1. a-Ge31Te25Se44: ML-r2SCAN+D3 (remark: a learned potential made the glass) estimated bandgap energy with band tails omitted 1.27 eV
2. a-Y0.48Ge0.37Al0.15O0.896N0.526: ML-DFT-r2SCAN (remark: a learned potential made the glass) estimated bandgap with tail states 3.04 eV
3. amorphous As15Sb5Te56Se24: ML-r2SCAN+D3 (remark: a learned potential made the glass) estimated bandgap energy with band tails omitted 1.02 eV
4. a-Si0.83Ti0.17O1.405N0.396: ML-DFT-HSE06 (remark: a learned potential made the glass) estimated bandgap with tail states 3.25 eV
5. amorphous Ge21As14Se65: ML-DFT-HSE06 (remark: a learned potential made the glass) estimated bandgap energy with band tails omitted 2.33 eV
6. a-Si0.38Ca0.33Y0.25Ti0.04O1.324N0.147: ML-DFT-HSE06 (remark: a learned potential made the glass) estimated bandgap with tail states 4.31 eV
7. a-Si11Se69S20: ML-r2SCAN+D3 (remark: a learned potential made the glass) estimated bandgap energy with band tails omitted 1.87 eV
8. a-Ga5Ge22Te73: ML-DFT-HSE06 (remark: a learned potential made the glass) estimated bandgap energy with band tails omitted 1.25 eV
9. amorphous Y60As40 oxynitride with 6% N: ML-DFT-HSE06 (remark: a learned potential made the glass) estimated bandgap with tail states 4.48 eV
10. amorphous Y43Al30As27 oxide: ML-DFT-r2SCAN (remark: a learned potential made the glass) estimated bandgap with tail states 3.96 eV
11. a-Ge21Sb19Se46S14: ML-r2SCAN+D3 (remark: a learned potential made the glass) estimated bandgap energy with band tails omitted 1.71 eV
12. a-Si10As21Se48S21: ML-DFT-HSE06 (remark: a learned potential made the glass) estimated bandgap energy with band tails omitted 2.55 eV